Estimated by a model fitted to DFT

| formula | method | remark | W_sep [J/m^2] |
|---|---|---|---|
| Fe(110)/SrMg2Sb2(10-11) | estimated r2SCAN+rVV10 | this method failed a lab check: work of separation | 1.53 |